Neural-network predictions for real and hypothetical materials

an Ir(110) contact to monolayer MoSi2N4 was studied in ML-r2SCAN+rVV10, where its unrelaxed work of separation equals 0.77 J/m².
Cs2MnF4 (space group No. 139) was studied in ML-r2SCAN+U, where its mean electron mass equals 0.47 electron masses.
Within ML-r2SCAN, Ga2GeO4F2 (space group No. 62) is found to have a mean lattice thermal conductivity with one isotope of each element at 300 K by the Boltzmann equation in r2SCAN of 12.6 W/(m K).
KNaTePdSe (space group No. 1) was studied in ML-r2SCAN+rVV10 (remark: without LO-TO splitting), where its top optical phonon equals 228 cm⁻¹.